Formula & Symmetry & Method & Result \\
\hline
Na in Al at 500 K & - & ML-r²SCAN & free energy of solute segregation to grain boundaries -0.8 eV \\
F-43m SiGe(110) on Fm-3m KCl(100) & - & ML-r2SCAN+rVV10 with HSE06 band edges & valence band offset (SiGe relative to KCl) 3.0 eV \\
P2/c MgWO4(110) on P4/nmm BaHBr(001) & - & ML-r2SCAN+rVV10 with HSE06 band edges & valence band offset (MgWO4 relative to BaHBr) -2.5 eV \\
Ti2Ni2Pt & P4/mbm & ML-r²SCAN & incompressibility 202 GPa \\